{"formula": "IrCu₂(0 0 1) surface", "sg": "C2/m", "xc": "ML-r²SCAN+rVV10", "work function Φ [eV]": 4.7}
{"formula": "KBa2NdNbCu2O9", "sg": "C2", "xc": "ML-DFT-r2SCAN", "conduction-band effective mass [m0]": 1.1}
{"formula": "glassy Al₀.₄₈Fe₀.₁₅Se₀.₃₇", "xc": "ML-r²SCAN with HSE06's shift", "remark": "a learned potential made the glass; this method failed a lab check", "estimated Tauc gap [eV]": 2.1}
{"formula": "ZnIn₂Ga₂Sb₄S", "sg": "P1", "xc": "ML-r²SCAN and r²SCAN+rVV10", "electronic dielectric constant": 13}
{"formula": "MgZn2Br6·6H2O", "sg": "Immm", "xc": "ML-r²SCAN+rVV10", "m_h* [m0]": 3.1}
{"formula": "Sr12YAl3", "sg": "P4/mmm", "xc": "ML-DFT-r2SCAN", "bare plasma frequency ω_pl [eV]": 1.7}
{"formula": "amorphous N52Y33Si15 oxide", "xc": "ML-r²SCAN+rVV10", "remark": "a learned potential made the glass", "E [GPa]": 63}
{"formula": "Y₅Pd₂Cu", "sg": "I4/mcm", "xc": "ML-DFT-r2SCAN", "estimated band gap [eV]": 0.0}
{"formula": "Ge/In0.5Al0.5P on Si(001)", "xc": "ML-HSE06 with spin–orbit coupling", "remark": "this method failed a lab check", "E_v(first layer) - E_v(second layer) [eV]": 1.3}
{"formula": "film of Al(100) [Fm3̄m] on ZnAs(010) [Pbca]", "xc": "ML-r²SCAN+rVV10 with HSE06 band edges", "remark": "this method failed a lab check", "n-type barrier height [eV]": 0.7}
{"formula": "NaBiTe₂(0001) surface", "sg": "P6₃/mmc", "xc": "ML-r²SCAN+rVV10", "E_vac − E_VBM [eV]": 3.7}
{"formula": "La₅Si₃(1 0 1) surface", "sg": "I4/mcm", "xc": "ML-DFT-r2SCAN", "work function Φ [eV]": 2.7}
{"formula": "germanium disulfide", "sg": "P2₁/c", "case": "C dopant on a Ge site", "xc": "ML-DFT-HSE06", "remark": "further charges may be stable", "acceptor level (0/-1) above E_v [eV]": 2.9}
{"formula": "monolayer ZrNCl on As(0001)", "xc": "ML-r²SCAN+rVV10 with HSE06 band edges", "remark": "this method failed a lab check", "n-type barrier height [eV]": 0.2}
{"formula": "film of Ti(0001) [P6₃/mmc] on AgI(110) [F4̄3m], fit 3", "xc": "ML-r²SCAN+rVV10 with HSE06 band edges", "remark": "this method failed a lab check", "n-type barrier height [eV]": 0.4}
{"formula": "Ge₃WN₄", "sg": "Pmc2₁", "xc": "ML-DFT-r2SCAN", "G [GPa]": 50}
{"formula": "glassy Ga₀.₁₆In₀.₁₄S₀.₇", "xc": "ML-DFT-r2SCAN", "remark": "a learned potential made the glass", "low-frequency dielectric constant": 11}
{"formula": "CoGaSeO₆", "sg": "P3̄1c", "xc": "ML-DFT-r2SCAN", "electronic dielectric constant": 5.9}
{"formula": "InAs–CdS heterointerface on a (001) In₀.₆₂₅Al₀.₃₇₅As substrate", "xc": "ML-HSE06 with spin–orbit coupling", "remark": "this method failed a lab check", "E_c(second layer) - E_c(first layer) [eV]": 0.3}
{"formula": "glassy Sn₀.₇₇Ga₀.₁₇Si₀.₀₆O₁.₉₂", "xc": "ML-r²SCAN+rVV10", "remark": "a learned potential made the glass", "volumetric mass density [g/cm^3]": 6.2}
{"formula": "Na₂BaCuGaSi₃", "sg": "R3", "xc": "ML-DFT-r2SCAN", "G [GPa]": 28}
{"formula": "ordered Ga₀.₅Al₀.₅Te₀.₅S₀.₅", "sg": "P3m1", "xc": "ML-HSE06, on the structure from r²SCAN+rVV10", "high-frequency dielectric constant (HSE06)": 6.7}
{"formula": "glassy Hf₀.₃₉Al₀.₂₇Zr₀.₂₁Ta₀.₁₃O₁.₉₃", "xc": "ML-r²SCAN with HSE06's shift", "remark": "a learned potential made the glass; this method failed a lab check", "estimated Tauc gap [eV]": 5.1}
{"formula": "AgCd₃(CuO₃)₄", "sg": "R32", "xc": "ML-r²SCAN+U", "bare plasma frequency ω_pl [eV]": 1.5}
{"formula": "Ba₂BiAlS₅(0 0 1) surface", "sg": "Pnma", "xc": "ML-r²SCAN+rVV10", "E_vac − E_VBM [eV]": 5.4}
{"formula": "glassy As₀.₃₈Sb₀.₁₅S₀.₄₇", "xc": "ML-r²SCAN+D3", "remark": "a learned potential made the glass", "energy of formation per atom [eV/atom]": -0.1}
{"formula": "I4/mmm MoSi2(001) on Cmc21 BaZnF4(010)", "xc": "ML-r²SCAN+rVV10 with HSE06 band edges", "remark": "this method failed a lab check", "n-type barrier height [eV]": 1.3}
{"formula": "Sn₃Pt in contact with a-SiO₂", "xc": "ML-DFT-r2SCAN", "remark": "a learned potential made the glass", "work per unit area to separate the interface without relaxation [J m⁻²]": 0.0}
{"formula": "Ca2MnAlSiS7", "sg": "Cmc21", "xc": "ML-r²SCAN+rVV10", "orientation-averaged linear expansion coefficient α(300 K) [ppm/K]": 12}
{"formula": "glassy Sn₀.₈₂Al₀.₁₈O₁.₉₁", "xc": "ML-r²SCAN+rVV10", "remark": "a learned potential made the glass", "E [GPa]": 136}
{"formula": "Sr₃Si₂P₄", "sg": "P2₁/c", "case": "H interstitial defect, in the growth that favours it most", "xc": "ML-r²SCAN+rVV10 with HSE06 band edges", "remark": "further charges may be stable", "formation energy (E_F = E_g/2) [eV]": 1.1}
{"formula": "Hf₃AlN", "sg": "Pm3̄m", "xc": "ML-DFT-r2SCAN", "intrinsic resistivity at 300 K [micro-ohm cm]": 77}